Estimated by a model fitted to DFT

hafnon (HfSiO4), Sr on Hf's site next to interstitial Mn; ML-HSE06 (remark: shallow levels aren't counted); transition level above valence band (+2/+1) 1.41 eV
α-quartz SiO2, nearest-neighbor pair of Sb in place of one Si atom and substitutional C on the Si sublattice; estimated HSE06 (remark: shallow levels aren't counted); ε(+1/-1) − E_V 4.32 eV
baddeleyite-type HfO2, Lu_Hf-Mn_i pair; surrogate HSE06 (remark: shallow levels aren't counted); thermodynamic charge transition level (+4/+3) from the valence band 0.89 eV
4H-SiC, Al on the C site next to an extra, interstitial F atom; ML-predicted HSE06; pair binding energy (Al_C(0) + F_i(-1) → Al_C–F_i(-1)) 0.99 eV
α-Al2O3 (space group R-3c), first-neighbour pair formed by a single Co interstitial and Sc substituting for Al; surrogate HSE06 (remark: shallow levels aren't counted); 0/-1 level relative to the VBM 6.88 eV
C-type Sc2O3, Si on O's site next to interstitial Li; ML-HSE06 (remark: shallow levels aren't counted); transition level above valence band (+3/+1) 2.73 eV
HfZrO4 (space group Pc), single Zr interstitial immediately neighbouring the Na interstitial, an ordered alloy; ML-predicted HSE06; binding energy for E_F pinned at the conduction band's bottom 0.51 eV
β-Ga2O3, V_Ga defect immediately neighbouring the Mo-on-Ga substitution; ML-estimated HSE06; binding energy of the pair in charge state +1 2.12 eV
monoclinic ZrO2, Al interstitial in the +3 charge state; surrogate HSE06; rate-limiting migration barrier 2.22 eV
β-Si3N4, one La atom in place of a host Si atom as a nearest neighbour of one Se atom in place of a host N atom; ML-estimated HSE06 (remark: shallow levels aren't counted); 0/-2 charge-state transition energy above the VBM 5.1 eV
rutile GeO2, N on O's site next to S on O's site; surrogate HSE06 (remark: shallow levels aren't counted); location of ε(+4/+3) above the valence band edge 0.28 eV
wurtzite BeO (space group P63mc), interstitial H next to interstitial vanadium (V, which isn't a vacancy); ML-predicted DFT-HSE06 (remark: shallow levels aren't counted); (0/-1) defect level above the top of the valence band 7.95 eV
wurtzite GaN, Hf on Ga's site next to Li on Ga's site; estimated HSE06; binding energy (positive if they attract) (Hf_Ga(+1) + Li_Ga(0) → Hf_Ga–Li_Ga(+1)) 0.29 eV
In2O3 (space group Ia-3), Ru migration by the interstitial mechanism, bixbyite, charge +1; estimated HSE06; long-range migration barrier 1.25 eV
BN (space group F-43m), complex of Ba substituting for B and C on the B site; surrogate HSE06 (remark: shallow levels aren't counted); ε(0/-2) above the valence band maximum 5.46 eV
Si2N2O (space group Cmc21), Cl_O-Ge_Si complex; estimated HSE06; binding energy for all-neutral constituents 1.16 eV